Values estimated by a neural network for real and hypothetical materials (not simulated directly):

When Ta₂N (No. 227) is calculated with ML-DFT (r2SCAN), the bulk resistivity at room temperature is 51 μΩ-cm.
When amorphous Sn59Sb30Ti8Si3 oxide is calculated with ML-r2SCAN+rVV10 (remark: a learned potential made the glass), the Young's modulus E is 114 GPa.
We ran ML-r2SCAN+rVV10 on Na7Sn8HfTe16 (Cc) and found that its shear modulus is 12.1 GPa.
When GaMoSc₂ (No. 225) is calculated with ML-DFT (r2SCAN), the shear modulus is 45.1 GPa.
When melt-quenched amorphous gallium-selenium (22 at.% Ga and 78 at.% Se) is calculated with ML-hybrid DFT (HSE06) (remark: a learned potential made the glass), the estimated E_gap (excl. tail states) is 1.85 eV.
We ran ML-r2SCAN+rVV10 on MoOF (No. 4) and found that its hole effective mass is 6.5 m_e.
We ran ML-DFT (r2SCAN) on TiIrO₄ (No. 88) and found that its optical permittivity ε_opt is 13.3.
When Hg₄SeS₃ (No. 154) is calculated with ML-r2SCAN+rVV10, the ΔH_f is -0.23 eV/atom.